Surrogate-model predictions

ML-estimated r²SCAN+rVV10 run on Ru7B3(11-20)/rhombohedral LaAlO3(11-20) stack (remark: this method failed a lab check: work of separation) finished: work of separation = 1.73 J/m²
ML-estimated r²SCAN+rVV10 run on TiGa3(112)/CuAu(001) stack finished: work of separation = 2.97 J/m²
ML-estimated r²SCAN+rVV10 run on P42/mnm ZnF2(100) on I41/amd ZrSiO4(110) finished: work of separation = 1.98 J/m²
ML-estimated r²SCAN+rVV10 run on AgAuF4(100)/BaO(100) stack finished: work of separation = 0.95 J/m²
ML-estimated r²SCAN+rVV10 run on TiAlN2(001) [rock salt (100)]/Fe2B(101) stack finished: work of separation = 3.13 J/m²
ML-estimated r²SCAN+rVV10 run on Ir4Si5(001)/cubic CdSe(110) stack (remark: this method failed a lab check: work of separation) finished: work of separation = 1.18 J/m²
ML-estimated r²SCAN+rVV10 run on Cmcm InPO4(011) on I41/a SrMoO4(001) finished: work of separation = 1.22 J/m²
ML-estimated r²SCAN+rVV10 run on MgB2(10-10)/Mg3Sb2(0001) stack (remark: this method failed a lab check: work of separation) finished: work of separation = 1.89 J/m²
ML-estimated r²SCAN+rVV10 run on monoclinic MoTe2(001)/TaTe2(20-1) stack finished: work of separation = 0.36 J/m²
ML-estimated r²SCAN+rVV10 run on PdSi(101)/Cs2Se3(110) stack (remark: this method failed a lab check: work of separation) finished: work of separation = 0.82 J/m²
ML-estimated r²SCAN+rVV10 run on CoSn(0001)/LiO(0001) stack (remark: this method failed a lab check: work of separation) finished: work of separation = 0.92 J/m²
ML-estimated r²SCAN+rVV10 run on Fe3C(010)/NiSi(011) stack finished: work of separation = 3.52 J/m²